# ML estimates for known or invented materials (not first-principles results)

ML-r2SCAN+rVV10 with HSE06 band edges run on Zn3Te2S in Cc, Zn vacancy, in the growth that favours it most (remark: further charges may be stable) finished: formation energy with Fermi level at valence band top (charge -1) = 2.16 eV
ML-r2SCAN with HSE06 band edges run on Li₂CaGeO₄ in I4̄2m, Nd atom occupying a Ca lattice site, Δμ at the growth limit of lowest defect ΔHf (remark: further charges may be stable) finished: formation energy with Fermi level at valence band top (charge -1) = 7.15 eV
ML-r2SCAN+rVV10 with HSE06 band edges run on Mg2CdTe3 in Cc, In on Cd's site, in the growth that favours it most (remark: further charges may be stable) finished: formation energy with Fermi level at valence band top (charge -1) = 3.18 eV
ML-r2SCAN+rVV10 with HSE06 band edges run on Ba₅Sb₄ in Cmce, Te atom occupying a Sb lattice site, Δμ at the growth limit of lowest defect ΔHf (remark: further charges may be stable) finished: formation energy with Fermi level at valence band top (charge -1) = 0.75 eV
ML-r2SCAN with HSE06 band edges run on AuMgVO4 in Cmcm, Mg on Au's site, in the growth that favours it most (remark: further charges may be stable) finished: formation energy with Fermi level at valence band top (charge -1) = 4.98 eV
ML-r2SCAN with HSE06 band edges run on chalcopyrite-type BeSiP₂, P vacancy, Δμ at the growth limit of lowest defect ΔHf (remark: further charges may be stable) finished: formation energy with Fermi level at valence band top (charge -1) = 4.49 eV
ML-r2SCAN with HSE06 band edges run on ordered In₀.₇₅Al₀.₂₅P in P4̄3m, Mg atom occupying an In lattice site, Δμ at the growth limit of lowest defect ΔHf (remark: further charges may be stable) finished: formation energy with Fermi level at valence band top (charge -1) = 1.42 eV
ML-r2SCAN with HSE06 band edges run on Ba₆La₈AuF₄₁ in Cm, Ba vacancy, Δμ at the growth limit of lowest defect ΔHf (remark: further charges may be stable) finished: formation energy with Fermi level at valence band top (charge -1) = 4.72 eV
ML-r2SCAN with HSE06 band edges run on cation-ordered rock-salt Li₃NbO₄, W atom occupying a Nb lattice site, Δμ at the growth limit of lowest defect ΔHf (remark: further charges may be stable) finished: formation energy with Fermi level at valence band top (charge -1) = 5.41 eV
ML-r2SCAN with HSE06 band edges run on Ga₂S₃ in P6₁, Cr atom occupying a Ga lattice site, Δμ at the growth limit of lowest defect ΔHf (remark: further charges may be stable) finished: formation energy with Fermi level at valence band top (charge -1) = 2.97 eV
ML-r2SCAN+rVV10 with HSE06 band edges run on Cd₂AsCl₂ in P2₁/c, S atom occupying a Cl lattice site, Δμ at the growth limit of lowest defect ΔHf (remark: further charges may be stable) finished: formation energy with Fermi level at valence band top (charge -1) = 1.09 eV
ML-r2SCAN with HSE06 band edges run on Rb2Ag4S3 in C2/m, interstitial H, in the growth that favours it most (remark: further charges may be stable) finished: formation energy with Fermi level at valence band top (charge -1) = 2.54 eV